Estimates, from a fitted model

For each compound: ML-estimated polycrystalline bulk modulus [GPa]; ML-estimated formation enthalpy [eV/at.]; ML-estimated thermal conductivity [W/(m K)]
Ta0.75V0.25N0.927, 340 -1.2 34
ScH3C3N15, 17 0.14 3.6
CsFe7Te3S17, 34 -0.48 2.3
PBrO2, 13 -1.7 2.8
Ca2TiZrN4, 120 -1.6 4.5
Ca0.1Yb0.9ZnSn, 58 -0.58 6.3
BaBi4Se6S, 43 -0.65 0.57
EuTl4SO6, 36 -1.6 1.2
NaAuS2, 29 -0.53 1.5
CaZrSiO5, 120 -3.5 4.0
LaV12Os4, 200 -0.24 14
ZnFeO3, 190 -1.6 4.9
Y3PS2O, 80 -2.6 2.5
Zr2InN, 160 -1.2 21
trigonal dimanganese nitride [P-31m, #162], 150 -0.38 10
AsNO, 39 -0.47 12
SiSnO4, 130 -2.5 20
Y4Ir4O11, 200 -2.4 6.2
FeH6S2NO9, 36 -1.2 1.6
TaSe1.88Te0.12, 48 -0.9 3.6
CsF7Mn2Zn, 68 -2.9 1.8
orthorhombic PrTaZn2N4 [Pmn21, #31], 140 -1.0 4.0
IrPtF6, 30 -1.4 3.0
orthorhombic RbHfMgF7 [Cmcm, #63], 52 -3.9 1.9